Provenance: each value below was estimated by a machine-learned model emulating the named method, and none was calculated or measured. Some random noise has been added.

System: tellurium substituting for Si at the interface that Si(001) forms with CoAl (remark: an idealized interface); functional: ML-estimated DFT (r2SCAN); minimum segregation energy (interface minus semiconductor interior, at the most favourable site): -1.07 eV.
The segregation energy (minimum dopant energy over interface sites minus its energy within the semiconductor) obtained with ML-estimated DFT (r2SCAN) for one selenium atom in place of a host Si atom at an interface site in the Cu2As/Si(001) stack (remark: an idealized interface) is about -1.1 eV.
If ML-estimated DFT (r2SCAN) is used for an interface between Ti2In5 and SiGe(001) containing an extra carbon atom between lattice sites (remark: an idealized interface), the resulting best-site segregation energy is -3.21 eV.
Based on ML-estimated DFT (r2SCAN), the segregation energy (best interface site versus semiconductor bulk, negative values favour pile-up) for the Zr3Au/Si(110) interface with magnesium at a site normally held by Si (remark: an idealized interface) is estimated at -2.83 eV.
Based on ML-estimated DFT (r2SCAN), the segregation energy (dopant energy at the best interface site minus that inside the semiconductor) for tungsten at an interstitial site at the Ni3Sb (relaxed from COD 1537947)/Si(111) interface (remark: an idealized interface) is estimated at -2.59 eV.
For reference, the ML-estimated DFT (r2SCAN) dopant segregation energy for one nickel atom in an interstitial position at an interface site in the YAs/SiGe(001) stack (remark: an idealized interface) is about -1.2 eV.
The ML-estimated DFT (r2SCAN) number for the segregation energy of a substitutional zinc atom located at the Ge(110)/Co boundary (remark: an idealized interface) is -1.2 eV.
ML-estimated DFT (r2SCAN) segregation energy (best interface site versus semiconductor bulk, negative values favour pile-up) for a substitutional indium atom at the Ge(111) face beneath a layer of Zr2Rh (remark: an idealized interface): -0.8 eV.
With ML-estimated DFT (r2SCAN), the best-site segregation energy for an interface between Hf5Si3 and Ge(110) containing an interstitial iron atom (remark: an idealized interface) is -2.9 eV.
What does ML-estimated DFT (r2SCAN) give for the interfacial dopant segregation energy of indium on the Si sublattice located at the Si(110)/TaIr3 boundary (remark: an idealized interface)? -1.8 eV.
The segregation energy (final minus initial energy as the dopant leaves the semiconductor interior for the best interface site) for a single platinum interstitial at the interface of LaB6 on Si(001) (remark: an idealized interface), according to ML-estimated DFT (r2SCAN), is -2.4 eV.
Note on a single iron interstitial at the interface between ErSi and Ge(001) (remark: an idealized interface): segregation energy (negative when the best interface site is more stable than a site inside the semiconductor) with ML-estimated DFT (r2SCAN) is -2.41 eV.
What does ML-estimated DFT (r2SCAN) give for the interface segregation energy (lowest-energy interface site minus semiconductor bulk site) of the Sn_Si substitutional defect at an interface site in the CuSe2 (relaxed from COD 4105298)/Si(001) stack (remark: an idealized interface)? about -0.4 eV.
For the interface segregation energy (referenced to the dopant inside the semiconductor, negative if the best interface site attracts it) for the TaAl3 (relaxed from COD 4312726)/Ge(110) heterointerface hosting boron occupying one Ge site (remark: an idealized interface), the ML-estimated DFT (r2SCAN) value is about 0.04 eV.
Entry for an interstitial vanadium atom at the SiGe(110) face beneath a layer of V (bcc) (remark: an idealized interface): ML-estimated DFT (r2SCAN) interface segregation energy = -2.36 eV.
Our ML-estimated DFT (r2SCAN) estimate of the best-site segregation energy (interface minus semiconductor interior) for an interstitial gold atom located at the Si(110)/Sc3In boundary (remark: an idealized interface) is about -2.29 eV.
